# Output of a DFT surrogate for possibly hypothetical materials (not simulated directly)

We ran ML-r2SCAN+rVV10 on a neutral missing sodium atom in W$_2$UNa$_2$O$_{10}$ (P-1) (Na-rich regime) and found that its change in total magnetic moment is 0.94 μ_B.
We ran ML-DFT-r2SCAN on YSbGa$_2$ (Cmcm) and found that its elastic stiffness constant C$_{12}$ is 39 GPa.
We ran ML-DFT-r2SCAN on Nb$_{13}$Ge$_3$ (Fm-3) and found that its imaginary dielectric function ε$_2$(633 nm) is 28.6.
We ran ML-DFT-r2SCAN on ScGaIn$_2$N$_4$ (I-4) and found that its estimated direct gap E$_g$^dir is 1.55 eV.
We ran ML-DFT-r2SCAN on the (102) surface of GdBi2O4Cl (P4/mmm) and found that its mean in-plane tensile surface stress is 0.80 N/m.
When Sn$_2$Ni$_3$Li$_3$GeO$_{12}$ (Imma) (temp. 300 K) is calculated with ML-r2SCAN+U, the lattice thermal conductivity κ$_L$ is 8.6 W/(m·K).
We ran ML-DFT-r2SCAN on CrKGe$_2$Sb$_7$S$_{16}$ (P-1) and found that its universal anisotropy is 1.63.
When As2S3 (I213) is calculated with ML-r2SCAN+rVV10, the mean atomic volume is 26.3 Å³ per atom.
We ran ML-DFT-r2SCAN on Ga$_5$PbFe$_4$ (P4/mmm) and found that its volume-normalized absorption cross section of a small nanosphere in water (700–1350 nm) is 4.18 μm²/μm³.
When P$_2$AlS$_{10}$ (P2$_1$2$_1$2) is calculated with ML-DD-r2SCANH with spin-orbit coupling, the energy by which the lowest direct gap exceeds the band gap with the DD-r2SCANH functional is 0.030 eV.
We ran ML-DFT-r2SCAN on Pd$_{12}$Hf$_3$Zr (P4/mmm) and found that its theoretical density is 12.5 g/cm3.
When Ir$_3$SrAs$_7$ (R-3c) is calculated with ML-DFT-r2SCAN, the interband contribution to ε$_2$ at 2 eV is 12.4.
When WZn$_3$O$_6$(01-12) surface (R-3) is calculated with ML-DFT-r2SCAN, the E − E$_{VBM}$ of occupied surface states is 0.199 eV.
When In$_6$V$_3$Pd (P-3m1) is calculated with ML-DFT-r2SCAN, the average elastic wave velocity v$_m$ is 2.65 km/s.
We ran ML-DFT-r2SCAN on Ca9In2Ga (P4/mmm) and found that its smallest eigenvalue of the unscreened plasma frequency tensor is 2.52 eV.
We ran ML-r2SCAN+rVV10 on Mg6Ga2Ag4Bi (C2/m) and found that its universal anisotropy is 1.63.